Neural-network predictions for real and hypothetical materials (not first-principles results):

Calculations on Co on Sc's site in ScGa3N4 [Cm] with ML-r2SCAN with HSE06 band edges (remark: further charges may be stable) yield a transition level ε(+/0) measured from the VBM of 0.9 eV.
With ML-r2SCAN+rVV10 with HSE06 band edges, we obtain for vanadium at the Mg position in Mg2Sn2As3P [C2] (remark: further charges may be stable) a transition level ε(+/0) measured from the VBM of 0.9 eV.
Calculations on a Hf vacancy in Hf2TiGeO8 [I-4] with ML-HSE (remark: further charges may be stable) yield a transition level ε(+/0) measured from the VBM of 1.4 eV.
With ML-DD-RSH-CAM, we obtain for Te at the Bi position in CaNb2Cd3Bi2O12 [Pc] (remark: further charges may be stable) a transition level ε(+/0) measured from the VBM of 3.7 eV.
Calculations on N on O's site in In7GeIrO8 [F-43m] with ML-HSE (remark: further charges may be stable) yield a transition level ε(+/0) measured from the VBM of 0.3 eV.
Calculations on S at the P position in yttrium pentaphosphide [P21/m] with ML-r2SCAN with HSE06 band edges (remark: further charges may be stable) yield a transition level ε(+/0) measured from the VBM of 0.6 eV.
Calculations on Eu at the Ba position in Ba3CaSi2 [Ibam] with ML-DD-RSH-CAM (remark: further charges may be stable) yield a transition level ε(+/0) measured from the VBM of 0.1 eV.
Calculations on Cl at the S position in calcium sulfide [Fm-3m] with ML-r2SCAN with HSE06 band edges (remark: further charges may be stable) yield a transition level ε(+/0) measured from the VBM of 3.4 eV.
With ML-HSE, we obtain for F at the Te position in magnesium ditelluride [Pa-3] (remark: further charges may be stable) a transition level ε(+/0) measured from the VBM of 0.1 eV.
With ML-r2SCAN with HSE06 band edges, we obtain for H at an interstitial site in zinc metagermanate [R-3] (remark: further charges may be stable) a transition level ε(+/0) measured from the VBM of 4.3 eV.
Calculations on a S vacancy in hafnium oxysulfide [P213] with ML-HSE (remark: further charges may be stable) yield a transition level ε(+/0) measured from the VBM of 2.8 eV.
Calculations on S at the N position in scandium carbodiimide [R-3c] with ML-r2SCAN with HSE06 band edges (remark: further charges may be stable) yield a transition level ε(+/0) measured from the VBM of 3.1 eV.